BiRhO₃ (P6₃/mmc) by ML-PBE0 → estimated VBM–CBM gap 2.43 eV
AlBr₂I (C2/m) by ML-DFT-HSE06 → estimated VBM–CBM gap 4.54 eV